Estimates, from a fitted model

Columns: ML-estimated band gap E_g [electron volts]; ML-estimated Young's modulus E [GPa]
La2CoPdO6: 0.78, 134
Ag$_3$Pb$_2$Br$_7$: 2.67, 18.9
ordered Ba$_{0.25}$Ca$_{0.75}$Te: 3.33, 56
Ho$_2$HfMgSn$_3$N$_8$: 2.36, 263
Ca3Fe2O5F2: 2.39, 138
CsIn(SeO$_3$)$_2$: 4.59, 45.3
KHSi$_{0.1}$C$_{0.9}$N$_2$O$_2$: 4.49, 27.1
ScSi$_2$Hg$_3$Cl$_6$: 2.62, 23.4
AgGa$_2$Te$_3$Br: 1.66, 36.1
CrBi$_{0.96}$Ga$_{0.04}$O$_3$: 1.69, 177
Nd2IrMgO5.97Te0.03: 0.80, 175
K$_3$FeP$_2$O$_8$: 2.56, 76
CeCa$_2$H$_7$Pd: 1.50, 84
KSrCl$_3$: 7.45, 27.7
Ti$_4$Cd$_2$Cu$_5$S$_{14}$: 0.66, 75
Re$_{0.8}$Mo$_{0.2}$Cl$_4$: 1.31, 20.5
KEr$_{1.4}$Lu$_{5.6}$Se$_{11}$: 1.82, 64
CsPbBr0.99Cl2.01: 2.70, 22.1
Al4V0.15C0.85O4 (Cmc21): 4.33, 180
Re$_{0.9}$Ru$_{0.1}$SSe: 1.09, 110
Ba$_2$InGaSeS$_4$: 2.91, 57
Co(BiO$_3$)$_2$: 0.97, 142
SnFeS$_3$: 1.09, 65
Li10NdTa5Nb2O24: 4.10, 154